Note: every value here is a machine-learned estimate of the named method's result; none was calculated or measured. Some random noise has been added.

For a system consisting of the iron–hydrogen complex (Fe_Cd–H_Te) in cadmium telluride CdTe, the ML-HSE06 E_b (neutral pair from neutral constituents, energy released on pairing) is 0.7 eV.
Estimated pair binding energy (neutral pair from neutral constituents, isolated defects minus complex) for interstitial Pt next to interstitial Zn in zinc-blende ZnSe (F-43m) (ML-HSE06): 1.3 eV.
The predicted complex binding energy (isolated defects minus complex) for neutral defects for a Zr–Be defect pair (Zr$_{i}$–Be$_{Si}$) in zinc-blende SiC, using ML-HSE06, is 7.1 eV.
Note on the (Sb$_\text{N}$–Sb$_\text{N}$) defect complex in GaN: E$_{bind}$ (neutral defects, > 0 is attractive) with ML-HSE06 is about 0.90 eV.
For the pair binding energy for an added scandium atom on top of the layer next to calcium on the W sublattice in single-layer WSe$_2$ (remark: all defects neutral), the ML-HSE06 value is 2.6 eV.
Density functional theory with ML-HSE06 puts the binding energy (positive if they attract) (between neutral defects) for a vacancy of Zn next to Mo on Zn's site in ZnTe (F-43m) at 2.32 eV.
ML-HSE06 binding energy (positive if they attract) (between neutral defects) for C_i-Mo_i in rutile GeO2: 2.6 eV.
